Every entry in this file is a machine-learned estimate of what the listed functional would return, not a calculated or measured result. Some random noise has been added.

If you need the dopant segregation energy for ZrRh3 (relaxed from COD 1539035) on Ge(110) with a single C interstitial at the interface (remark: an idealized interface), surrogate r2SCAN gives about -1.8 eV.
The surrogate r2SCAN result for the interface segregation energy of interstitial Ti sitting between the Rh2Si film and the Si(110) surface (remark: an idealized interface) is about -1.98 eV.
For one Se atom in place of a host Si atom at the interface that Si(110) forms with TiCu2Al (relaxed from COD 1541231) (remark: an idealized interface), the dopant segregation energy (positive if the dopant prefers the semiconductor interior to every interface site) at the surrogate r2SCAN level of theory is -2.40 eV.
The surrogate r2SCAN number for the best-site segregation energy of a single N interstitial at the plane of contact between WGe2 (MoSi2 type) and Si(110) (remark: an idealized interface) is -1.41 eV.
The surrogate r2SCAN interfacial dopant segregation energy for the Sn (white tin)/Ge(111) interface with a single Te atom replacing Ge (remark: an idealized interface) is about -2.34 eV.
For a single Hf interstitial at the interface that Si(110) forms with Be (remark: an idealized interface), we find the surrogate r2SCAN segregation energy (minimum dopant energy over interface sites minus its energy within the semiconductor) to be -3.0 eV.
For a single Zn interstitial placed at the IrO2-on-Si(110) interface (remark: an idealized interface), the dopant segregation energy (positive if the dopant prefers the semiconductor interior to every interface site) expected from surrogate r2SCAN is -1.38 eV.
The surrogate r2SCAN prediction for the interface segregation energy (lowest-energy interface site minus semiconductor bulk site) of the Hf5Ge3/Si(110) interface with substitutional Zn (remark: an idealized interface) is about -2.0 eV.
Within surrogate r2SCAN, the minimum segregation energy (interface minus semiconductor interior, at the most favourable site) for a substitutional Sn atom placed at the NiSi-on-SiGe(110) interface (remark: an idealized interface) comes to -0.1 eV.
Surrogate r2SCAN segregation energy (minimum dopant energy over interface sites minus its energy within the semiconductor) for Ga at a site normally held by Ge at the interface that Ge(111) forms with TiGe2 (remark: an idealized interface): about -0.44 eV.
With the surrogate r2SCAN functional, the interface segregation energy (lowest-energy interface site minus semiconductor bulk site) for Al at a site normally held by Ge at the buried interface of Bi-covered Ge(111) (remark: an idealized interface) works out to -0.2 eV.
Result for Pt at an interstitial site at the interface of Si(111) with an overlayer of Os (hcp) (remark: an idealized interface), surrogate r2SCAN level, segregation energy (best interface site versus semiconductor bulk, negative values favour pile-up): -1.65 eV.
Applied to the Rh2Si/Si(110) heterointerface hosting a single Ni interstitial (remark: an idealized interface), surrogate r2SCAN gives the segregation energy (final minus initial energy as the dopant leaves the semiconductor interior for the best interface site) as about -1.79 eV.
The entry for an extra Pt atom between lattice sites where Er2Pt meets SiGe(110) (remark: an idealized interface) records the surrogate r2SCAN segregation energy (negative when the best interface site is more stable than a site inside the semiconductor) as -2.5 eV.
